Estimates, from a fitted model

For each compound: ML-estimated bandgap [electron-volts]; ML-estimated formation enthalpy [eV atom⁻¹]; ML-estimated atomic volume [Å³ per atom]
La3Mo(ClO2)3: 3.36, -3.08, 16.4
Pr6MoO12: 2.85, -3.40, 15.2
AgNa4GeAs3: 1.09, -0.43, 24
TmV0.05P0.95O4: 5.74, -3.34, 11.8
MgHgVSe4: 1.38, -0.74, 26
Li0.92K0.08InSe2: 2.64, -0.99, 26
Ba2YInS5: 2.98, -1.99, 27
C8H22Br2OBi2I8: 1.61, -0.19, 17.9
Ca9B2C4Br8: 2.21, -1.40, 23
C6Br4O4 (P-1): 2.74, -0.27, 18.7
Ba2Sm0.95Mn0.05TaO6: 3.30, -3.42, 15.4
ErMnO5V: 1.84, -2.89, 12.8
ZrAg2Se3: 0.93, -0.80, 23
AgGa0.8Al0.2S2: 2.81, -0.69, 21
BiOCl0.05Br0.95: 2.76, -1.20, 21
TmTaO4: 5.08, -3.57, 12.0
Rb3GeSb3Hg3Se10: 1.63, -0.54, 30
Si0.2Pb0.8F4 (P21/m): 4.37, -2.14, 14.6
Li4Zn9Sb9: 0.35, -0.28, 23
Ce2MnZnO6: 1.78, -2.97, 11.9
BiRuYO4I0.08Cl0.92: 1.32, -2.05, 15.6
Cu0.735Ga0.71Ge0.2707Si0.0142S2: 2.20, -0.68, 19.4
Br4Mo0.01Ti0.99: 2.93, -1.28, 36
Cs4AlSbO6: 4.02, -2.16, 20
Cs2Fe2I6: 2.38, -0.99, 39
CaS0.9Se0.1: 4.28, -2.46, 23
Tm2SrSe4: 2.33, -2.17, 27
Cs2SnI3.5Br2.5: 1.60, -1.22, 41
Eu0.19Ba0.81TiO3: 3.12, -3.47, 12.8
MgGe0.4Si0.6As2: 1.69, -0.37, 24
Cd0.99Fe0.01Te: 1.52, -0.50, 33
AlZnInO4 (R-3m): 3.94, -2.46, 11.2